the GeAsSe(001)/RbLuS2(0001) interface was studied in ML-r2SCAN+rVV10 (remark: this method failed a lab check), where its work of separation W_sep equals 0.25 J/m^2.
Within ML-r2SCAN+rVV10, Cmc21 Si2N2O(100) on Fm-3m Pt(111) (remark: this method failed a lab check) is found to have a work of separation W_sep of 2.92 J/m^2.
Within ML-r2SCAN+rVV10, the YGe(010)/fcc Co(111) interface (remark: this method failed a lab check) is found to have a work of separation W_sep of 2.73 J/m^2.
the CuAlSe2(110)/NaInSe2(01-12) interface was studied in ML-r2SCAN+rVV10 (remark: this method failed a lab check), where its work of separation W_sep equals 0.50 J/m^2.
Within ML-r2SCAN+rVV10, the LaCrO3(110)/CaO(100) interface (remark: this method failed a lab check) is found to have a work of separation W_sep of 1.03 J/m^2.
P63/mmc Zn(0001) on I4/mmm Sr3Ti2O7(001) was studied in ML-r2SCAN+rVV10 (remark: this method failed a lab check), where its work of separation W_sep equals 0.75 J/m^2.
Within ML-r2SCAN+rVV10, the LiBr(100)/Ta2Se3(10-1) interface, coincidence cell 2 (remark: this method failed a lab check) is found to have a work of separation W_sep of 0.26 J/m^2.
Within ML-r2SCAN+rVV10, the YRh2(110)/GeSe(100) interface (remark: this method failed a lab check) is found to have a work of separation W_sep of 2.34 J/m^2.
Within ML-r2SCAN+rVV10, P-3m1 MgBr2(0001) on Pm-3m Pd3Sn(111) (remark: this method failed a lab check) is found to have a work of separation W_sep of 0.37 J/m^2.
Within ML-r2SCAN+rVV10, P63/mmc Ta2GaC(0001) on P63mc BeO(0001)B, fit 2 (remark: this method failed a lab check) is found to have a work of separation W_sep of 2.16 J/m^2.
Within ML-r2SCAN+rVV10, P63/mmc Zn(0001) on P6422 TaSi2(0001) (remark: this method failed a lab check) is found to have a work of separation W_sep of 2.37 J/m^2.
Within ML-r2SCAN+rVV10, the ZnTe(110)/Cu3VS4(110) interface (remark: this method failed a lab check) is found to have a work of separation W_sep of 0.61 J/m^2.
the ZrS3(001)/Si(111) interface, coincidence cell 2 was studied in ML-r2SCAN+rVV10 (remark: this method failed a lab check), where its work of separation W_sep equals 1.29 J/m^2.
the 1T'-MoTe2(001)/LaCuO2(01-12) interface was studied in ML-r2SCAN+rVV10 (remark: this method failed a lab check), where its work of separation W_sep equals 0.44 J/m^2.
Within ML-r2SCAN+rVV10, the MgAs4(103)/SrS2(112) interface (remark: this method failed a lab check) is found to have a work of separation W_sep of 0.80 J/m^2.
Within ML-r2SCAN+rVV10, the InSb(100)/Ag2BaGeS4(001) interface (remark: this method failed a lab check) is found to have a work of separation W_sep of 0.64 J/m^2.